Machine-learning estimates, not calculations

P63/mmc CuS(0001) on Fd-3m YNi2(111) by estimated r2SCAN+rVV10 → interface separation energy 3.2 J m-2
I4/mcm W5Si3(100) on Fm-3m K2PtCl6(100) by estimated r2SCAN+rVV10 (remark: this method failed a lab check: work of separation) → interface separation energy 1 J m-2
Fm-3m PtSn2(110) on F-43m TaRuSb(110) by estimated r2SCAN+rVV10 (remark: this method failed a lab check: work of separation) → interface separation energy 2.9 J m-2
cubic AlAs(110) covered by cubic Sc<sub>3</sub>InN(110) by estimated r2SCAN+rVV10 (remark: this method failed a lab check: work of separation) → interface separation energy 1.6 J m-2
cubic Ge(100) covered by orthorhombic GaO<sub>2</sub>H(100) by estimated r2SCAN+rVV10 → interface separation energy 0.6 J m-2
cubic LaN(100) covered by hexagonal Ti<sub>5</sub>Si<sub>3</sub>(10-10) by estimated r2SCAN+rVV10 (remark: this method failed a lab check: work of separation) → interface separation energy 2.6 J m-2
Na(110) on ZnWO4(010) (wolframite structure) by estimated r2SCAN+rVV10 (remark: this method failed a lab check: a work of adhesion's change between two substrates) → work of interfacial separation per unit area 0.9 J m-2
tetragonal CuGaS<sub>2</sub>(101) covered by L12 NbIr<sub>3</sub>(110) by estimated r2SCAN+rVV10 (remark: this method failed a lab check: work of separation) → interface separation energy 2.4 J m-2
orthorhombic BaCeO<sub>3</sub>(001) covered by orthorhombic Zn<sub>2</sub>SnO<sub>4</sub>(010) [spinel (110)] by estimated r2SCAN+rVV10 → interface separation energy 1.8 J m-2
trigonal Ge<sub>2</sub>Sb<sub>2</sub>Te<sub>5</sub>(0001) covered by hexagonal Ti<sub>5</sub>Si<sub>3</sub>(10-11) by estimated r2SCAN+rVV10 (remark: this method failed a lab check: work of separation) → interface separation energy 2.2 J m-2
CuZn(110) on a NaF(001) substrate by estimated r2SCAN+rVV10 (remark: this method failed a lab check: a work of adhesion's change between two substrates) → work of interfacial separation per unit area 0.4 J m-2
orthorhombic CuTe(001) covered by rock-salt NdSb(100) by estimated r2SCAN+rVV10 → interface separation energy 0.6 J m-2
Zr(0001) on a baddeleyite-structured ZrO<sub>2</sub>(001) substrate by estimated r2SCAN+rVV10 (remark: this method failed a lab check: a work of adhesion's change between two substrates) → work of interfacial separation per unit area 2.7 J m-2
β-Mo<sub>2</sub>N(001) covered by tetragonal Co<sub>2</sub>B(110) by estimated r2SCAN+rVV10 → interface separation energy 3.9 J m-2
P-4m2 CdZnTe2(100) [zincblende (110)] on I-42d AgAlTe2(103) by estimated r2SCAN+rVV10 → interface separation energy 0.4 J m-2
Al(111) on a Ti-terminated Ti<sub>2</sub>AlC(0001) substrate by estimated r2SCAN+rVV10 (remark: this method has passed no lab check, and failed one on pairs that react) → work of interfacial separation per unit area 3.7 J m-2
orthorhombic SrHfO<sub>3</sub>(010) covered by cubic KMgF<sub>3</sub>(110) by estimated r2SCAN+rVV10 → interface separation energy 1 J m-2
D0a TaNi<sub>3</sub>(010) covered by orthorhombic VB(001) by estimated r2SCAN+rVV10 → interface separation energy 5.8 J m-2
P-6m2 MoC(10-10) on I-4 Ni3P(110) by estimated r2SCAN+rVV10 → interface separation energy 3.4 J m-2
hexagonal Ni<sub>3</sub>N(0001) covered by orthorhombic Cu<sub>3</sub>Ge(100) by estimated r2SCAN+rVV10 → interface separation energy 4 J m-2
P-421c Pd4Se(110) on Fm-3m Ag(100) by estimated r2SCAN+rVV10 → interface separation energy 2.9 J m-2
tetragonal Zr<sub>2</sub>Ni(101) covered by fcc Cu(100) by estimated r2SCAN+rVV10 → interface separation energy 3.4 J m-2
rock-salt LuN(100) covered by cubic SiC<sub>2</sub>N<sub>4</sub>(100) by estimated r2SCAN+rVV10 → interface separation energy 1 J m-2
orthorhombic PtGe<sub>2</sub>(010) covered by cubic Ti<sub>2</sub>C(110) by estimated r2SCAN+rVV10 → interface separation energy 3.7 J m-2
hexagonal NbSe<sub>2</sub>(0001) covered by cubic HoTe(100) by estimated r2SCAN+rVV10 → interface separation energy 1.1 J m-2
Fm-3m HoTe(100) on P42/mnm TaO2(100) by estimated r2SCAN+rVV10 → interface separation energy 1.1 J m-2
WC-type MoP(10-11) covered by tetragonal CuAu(101) by estimated r2SCAN+rVV10 → interface separation energy 2.8 J m-2
monoclinic Ba<sub>2</sub>ZnO<sub>3</sub>(001) covered by cubic ZrRu(100) by estimated r2SCAN+rVV10 (remark: this method failed a lab check: work of separation) → interface separation energy 1.7 J m-2
monoclinic AlGa<sub>3</sub>N<sub>4</sub>(010) [wurtzite (11-20)] covered by orthorhombic PtGe(011) by estimated r2SCAN+rVV10 (remark: this method failed a lab check: work of separation) → interface separation energy 1.8 J m-2
tetragonal HfO<sub>2</sub>(100) covered by tetragonal CrO<sub>2</sub>(110) by estimated r2SCAN+rVV10 (remark: this method failed a lab check: work of separation) → interface separation energy 1.5 J m-2
Ca(111) on SiO2(001) (α-cristobalite structure) by estimated r2SCAN+rVV10 (remark: this method failed a lab check: a work of adhesion's change between two substrates) → work of interfacial separation per unit area 2.8 J m-2
Pnma Ir2Si(001) on Pnma MoGe2(100) by estimated r2SCAN+rVV10 → interface separation energy 3 J m-2